Estimates from a network trained on simulations for real and hypothetical materials (not calculations):

We ran ML-r²SCAN+rVV10 with HSE06 band edges on a monoclinic In₆S₇(001)/tetragonal ZrO₂(001) heterostructure and found that its valence offset (film less substrate) is 3.47 eV.

When a tetragonal PrOCl(001)/orthorhombic BaAu₂P₄(111) heterostructure is calculated with ML-r²SCAN+rVV10 with HSE06 band edges (remark: 4f levels left out), the valence offset (film less substrate) is -3.34 eV.

We ran ML-r²SCAN+rVV10 with HSE06 band edges on a trigonal SrSb₂O₆(112̄0)/cubic GaP(110) heterostructure and found that its valence offset (film less substrate) is -3.34 eV.

We ran ML-r²SCAN+rVV10 with HSE06 band edges on a tetragonal AgAlS₂(110)/cubic CaF₂(111) heterostructure and found that its valence offset (film less substrate) is 4.40 eV.

We ran ML-r²SCAN+rVV10 with HSE06 band edges on a tetragonal Sr₃Ti₂O₇(001)/tetragonal HfO₂(001) heterostructure and found that its valence offset (film less substrate) is 1.72 eV.

When a cubic KZnF₃(110)/monoclinic Ba₂TiO₄(010) heterostructure is calculated with ML-r²SCAN+rVV10 with HSE06 band edges, the valence offset (film less substrate) is -2.45 eV.

We ran ML-r²SCAN+rVV10 with HSE06 band edges on C2/m AlNbO4(001) on Fm-3m K2PtCl6(111) and found that its valence offset (film less substrate) is -0.36 eV.

We ran ML-r²SCAN+rVV10 with HSE06 band edges on a rhombohedral Ba₂NF(101̄4)/rhombohedral YOF(0001) heterostructure and found that its valence offset (film less substrate) is 4.47 eV.

When a cubic Cu₃VSe₄(110)/cubic BaS(100) heterostructure is calculated with ML-r²SCAN+rVV10 with HSE06 band edges, the valence offset (film less substrate) is 0.84 eV.

When Pnma TlF3(101) on Pnma GdAlO3(100) is calculated with ML-r²SCAN+rVV10 with HSE06 band edges (remark: 4f levels left out), the valence offset (film less substrate) is -2.08 eV.

We ran ML-r²SCAN+rVV10 with HSE06 band edges on a monoclinic Cu₂SiS₃(010)/cubic CsF(110) heterostructure, fit 4 and found that its valence offset (film less substrate) is 2.17 eV.

When I4/mmm Ca4P2O(001) on P-3m1 BaMg2Bi2(10-11), fit 2 is calculated with ML-r²SCAN+rVV10 with HSE06 band edges, the valence offset (film less substrate) is -1.25 eV.

We ran ML-r²SCAN+rVV10 with HSE06 band edges on an orthorhombic SrY₂O₄(100)/hexagonal MgMoN₂(101̄0) heterostructure and found that its valence offset (film less substrate) is -3.64 eV.

When a hexagonal MoS₂(0001)/SiC(110) [F4̄3m] heterostructure is calculated with ML-r²SCAN+rVV10 with HSE06 band edges, the valence offset (film less substrate) is 0.98 eV.

We ran ML-r²SCAN+rVV10 with HSE06 band edges on a tetragonal ZrO₂(100)/rhombohedral LaCuO₂(011̄2) heterostructure and found that its valence offset (film less substrate) is -1.41 eV.

When I-42d CaGeN2(110) on C2/c SnNb2O6(001) is calculated with ML-r²SCAN+rVV10 with HSE06 band edges, the valence offset (film less substrate) is 0.14 eV.